Neither calculated nor measured, every value below is a machine-learned model's estimate of what the named method would find. Some random noise has been added.

This section concerns SiGe, ordered as zinc blende (the real alloy is random) containing an interstitial Ru atom and one Ba atom in place of a host Si atom as nearest neighbours, whose neutral-pair binding energy in estimated HSE06 is about 2.2 eV.
If estimated r2SCAN is used for the Na_i defect at the interface that Si(110) forms with Hf5Ge3 (remark: an idealized interface), the resulting interface segregation energy is -2.56 eV.
Estimated r2SCAN | Sn(100) on WB(110) (α-MoB structure) with an amount of Mg equivalent to 0.25 ML between them (remark: not checked against measurements) | impurity-modified work of separation | about 1.3 J/m2
Result for a complex of Nb substituting for Ge and a single Cr interstitial at nearest-neighbour separation in SiGe, ordered as zinc blende (the real alloy is random), estimated HSE06 level, complex binding energy (sum of the two neutral formation energies minus that of the neutral pair): about 2.2 eV.
The interfacial segregation energy that estimated r2SCAN assigns to Bi on a host lattice site in the interfacial region of Nb3Sn/Si(001) (remark: an idealized interface) is -1.6 eV.
Q: What is the estimated HSE06 pair stabilization energy (energy saved by combining two neutral defects into a neutral complex) for the nearest-neighbour configuration of a vacant Si site and Cr on the Ge sublattice in SiGe (F-43m)? A: 1.81 eV.
In estimated HSE06, the neutral-pair binding energy associated with substitutional P on the Ti site adjacent to a single B interstitial in tetragonal SrTiO3 is 2.39 eV.
Estimated r2SCAN puts the segregation energy (minimum dopant energy over interface sites minus its energy within the semiconductor) for an interstitial H atom at the interface between HfRh (relaxed from COD 1522742) and Si(001) (remark: an idealized interface) at -1.4 eV.
The estimated r2SCAN+rVV10 result for the relaxed adhesion energy (work per area to split the interface, minimized over which surface keeps the impurity) of the Ir(111)/ilmenite-type ZnTiO3(0001) interface after the addition of an amount of Mn equivalent to 1/2 ML (remark: this method failed a lab check: a work of adhesion's change between two substrates) is 3.0 J/m².
With exchange and correlation described by estimated r2SCAN, the work of separation (relaxed, with the impurity staying on whichever surface gives the lower energy) for Au(111) on Nb2O5(111) (B-type pentoxide structure) with 7.9 atoms of B per square nanometre between them (remark: not checked against measurements) is 1.1 J/m².
The value we adopt for the estimated HSE06 pair binding energy (energy of the isolated neutral defects minus that of the neutral pair) of bixbyite In2O3 with Zr at an interstitial site sitting right next to Mn on the In sublattice is about 0.7 eV.
We report the estimated r2SCAN segregation energy per dopant atom for the Ni interstitial at the interface between Ni2Si and SiGe(110) (remark: an idealized interface) as about -1.50 eV.
